amorphous Nb63La37 oxide
functional: ML-r²SCAN+rVV10
remark: a learned potential made the glass
mass per unit volume: 5.24 g/cm3

BeSc2GeN4 [P21/c]
functional: ML-r²SCAN+rVV10
lattice contribution to the thermal conductivity at 300 K (directional average, single isotope per element, r2SCAN + BTE): 10.6 W/mK

I4/mcm CuAl2(101) on Fm-3m LiH(100)
functional: ML-r²SCAN+rVV10 with HSE06 band edges
remark: this method failed a lab check
n-SBH: 1.47 eV

Bi6O12Pu [R-3]
functional: ML-DFT-r2SCAN
remark: without LO-TO splitting
highest phonon wavenumber at q = 0 (without LO–TO splitting): 691 1/cm

Mg3Mo2RhY3 [P-3m1]
functional: ML-DFT-r2SCAN
shear modulus G: 31.0 GPa

Ag2GePbS4 [I-42m], Al atom occupying a Ge lattice site
functional: ML-r²SCAN with HSE06 band edges
remark: further charges may be stable
acceptor ionization energy (0/-): 0.00 eV

Ga3AlO6 [R-3], neutral Al vacancy, Al-rich
functional: ML-DFT-r2SCAN
defect formation energy: 12.94 eV

LaMgPdGa2 [Imm2]
functional: ML-DFT-r2SCAN
ωp: 4.47 eV

C8H12ClN3O [P-1]
functional: ML-r²SCAN+rVV10
ΔEf: -0.22 eV/atom

Cs2O9P2U [Pmmn], H interstitial
functional: ML-DFT-HSE06
remark: further charges may be stable
E(+/0) - E_VBM: 2.93 eV

BiGa15Ir24La8 [Cmm2]
functional: ML-DFT-r2SCAN
estimated E_gap: 0.00 eV

La2O2Te(103) [I4/mmm] contacted by TiAlN2(001) [P4/mmm] [rock salt (100)], fit 3
functional: ML-r²SCAN+rVV10 with HSE06 band edges
remark: this method failed a lab check
n-SBH: 0.44 eV

Cd5S4Te [I-4m2], Li atom occupying a Cd lattice site, at the allowed chemical potentials that minimize its formation energy
functional: ML-r²SCAN+rVV10 with HSE06 band edges
remark: further charges may be stable
defect formation enthalpy with the Fermi energy at midgap: 0.31 eV

NASICON-type O24P6SrZr4, Ta atom occupying a Zr lattice site
functional: ML-DFT-HSE06
remark: further charges may be stable
E(+/0) - E_VBM: 4.87 eV

Ag2CdSnTe4 [I-42m], interstitial Zn
functional: an ML model of the study of a defect (r²SCAN, against HSE06's band edges)
remark: further charges may be stable
energy of formation of the defect with the Fermi energy at the gap centre, in the growth limit that favours it: 1.53 eV

AlAs0.8125Sb0.1875/AlP0.5625Sb0.4375 heterojunction, (001) orientation, at the in-plane lattice constant of GaAs
functional: ML-HSE06 + SOC
remark: this method failed a lab check
CBO (AlP0.5625Sb0.4375 − AlAs0.8125Sb0.1875): -0.07 eV